Estimates for ideal, clean interfaces

When hexagonal CuS(0001) grown on cubic Rh(110) is calculated with surrogate r2SCAN+rVV10, the work of separation W_sep is 2.7 J m-2.
We ran surrogate r2SCAN+rVV10 on orthorhombic HfGe2(001) grown on cubic Si(100) (remark: this method failed a lab check: work of separation) and found that its work of separation W_sep is 2.5 J m-2.
We ran surrogate r2SCAN+rVV10 on orthorhombic Ru2Si(001) grown on cubic Sr3SnO(100) and found that its work of separation W_sep is 2.3 J m-2.
When cubic RuAl(110) grown on orthorhombic SrSn(001) is calculated with surrogate r2SCAN+rVV10, the work of separation W_sep is 2 J m-2.
When cubic Si(111) grown on cubic BaSe(100) is calculated with surrogate r2SCAN+rVV10, the work of separation W_sep is 0.9 J m-2.
We ran surrogate r2SCAN+rVV10 on La(001)/rutile-type SnO2(110) (remark: this method failed a lab check: a work of adhesion's change between two substrates) and found that its work of separation W_sep is 3.5 J m-2.
When orthorhombic Ir2Si(001) grown on orthorhombic SrNbO3(010) is calculated with surrogate r2SCAN+rVV10, the work of separation W_sep is 2.7 J m-2.
When cubic HfW2(111) grown on cubic NiMnSb(111) is calculated with surrogate r2SCAN+rVV10, the work of separation W_sep is 4.2 J m-2.